Learned estimates of DFT results for materials that may not exist:

Formula  Space group  Case  Functional  Remark  Charge-state transition level (0/+1) referenced to the VBM [eV]
Zn$_7$BeTeSe$_7$  P3m1  point defect v$_\text{Se}$  ML-HSE06  further charges may be stable  0.86
GaP$_3$N$_6$  P6/mmm  point defect v$_\text{N}$  ML-HSE06  further charges may be stable  2.20
barium fluoride  Fm$\bar{3}$m  point defect Mn$_\text{Ba}$  ML-r2SCAN with HSE06 band edges  further charges may be stable  3.77
Bi2Te2Se  R-3m  F on Te's site  ML-r2SCAN+rVV10 with HSE06 band edges  further charges may be stable  0.69